Estimated by a model fitted to DFT

{"formula": "beta-Si3N4", "sg": "P63/m", "case": "Sb on Si's site next to a vacancy of Si", "xc": "ML-HSE", "binding energy (positive if they attract) (Sb_Si(+1) + v_Si(-1) → Sb_Si–v_Si(0)) [eV]": 1.64}
{"formula": "diamond cubic Si", "sg": "Fd-3m", "case": "interstitial F next to interstitial Li", "xc": "estimated HSE", "binding energy (positive if they attract) (F_i(+1) + Li_i(+1) → F_i–Li_i(+2)) [eV]": -0.14}
{"formula": "θ-Al2O3", "sg": "C2/m", "case": "Fe hopping between interstitial positions, neutral", "xc": "ML-HSE", "migration barrier [eV]": 0.27}
{"formula": "zinc-blende Si0.5Ge0.5", "sg": "F-43m", "case": "In–Sn complex (In_Ge–Sn_Ge), an ordered alloy", "xc": "estimated HSE", "binding energy (positive if they attract) (In_Ge(-1) + Sn_Ge(0) → In_Ge–Sn_Ge(-1)) [eV]": -0.02}
{"formula": "2H-MoS2", "case": "C–K complex (C_i–K_i)", "xc": "surrogate HSE", "remark": "shallow levels aren't counted", "transition level above valence band (+2/+1) [eV]": 0.3}
{"formula": "rutile TiO2", "sg": "P42/mnm", "case": "Cl on O's site next to interstitial Ti", "xc": "surrogate HSE", "binding energy (positive if they attract) (Cl_O(+1) + Ti_i(+4) → Cl_O–Ti_i(+5)) [eV]": -0.03}
{"formula": "zircon-type ZrSiO4", "sg": "I41/amd", "case": "Sn hopping between interstitial positions, +2 charge state", "xc": "ML-estimated HSE", "migration barrier [eV]": 0.76}
{"formula": "sinoite (Si2N2O)", "case": "F–Ti complex (F_O–Ti_Si)", "xc": "ML-predicted HSE", "remark": "shallow levels aren't counted", "transition level above valence band (-2/-3) [eV]": 6.35}
{"formula": "wurtzite ZnO", "sg": "P63mc", "case": "vacancy–Be complex (Va_O–Be_i)", "xc": "ML-estimated HSE", "binding energy (positive if they attract) (v_O(0) + Be_i(+2) → v_O–Be_i(+2)) [eV]": 0.34}
{"formula": "hafnon (HfSiO4)", "case": "silicon divacancy (Va_Si–Va_Si)", "xc": "estimated HSE", "remark": "shallow levels aren't counted", "transition level above valence band (0/-1) [eV]": 2.38}
{"formula": "zinc-blende GaAs", "sg": "F-43m", "case": "Zr hopping between interstitial positions, neutral", "xc": "estimated r²SCAN", "migration barrier [eV]": 1.63}
{"formula": "4H-SiC", "case": "Te–Ni complex (Te_Si–Ni_i)", "xc": "ML-estimated HSE", "binding energy (positive if they attract) (between neutral defects) [eV]": 0.71}
{"formula": "rutile GeO2", "case": "Te–vacancy complex (Te_O–Va_Ge)", "xc": "ML-predicted HSE", "binding energy (positive if they attract) (Fermi level at mid-gap) [eV]": 5.57}
{"formula": "zinc-blende InP", "sg": "F-43m", "case": "F on P's site next to Ga on P's site", "xc": "ML-HSE", "remark": "shallow levels aren't counted", "transition level below conduction band (+3/+2) [eV]": 1.34}
{"formula": "BN", "sg": "F-43m", "case": "Mg on B's site next to interstitial Mn", "xc": "surrogate HSE", "binding energy (positive if they attract) (Mg_B(0) + Mn_i(+2) → Mg_B–Mn_i(+2)) [eV]": 2.99}
{"formula": "monoclinic HfO2", "case": "Ba–K complex (Ba_Hf–K_i)", "xc": "ML-HSE", "binding energy (positive if they attract) (Ba_Hf(-2) + K_i(+1) → Ba_Hf–K_i(-1)) [eV]": 0.78}